Approximate values from a learned model for possibly hypothetical materials (not first-principles results):

When amorphous Si<sub>37</sub>S<sub>63</sub> is calculated with ML-r2SCAN+D3 (remark: a learned potential made the glass), the predicted gap without tail states is 2.98 eV.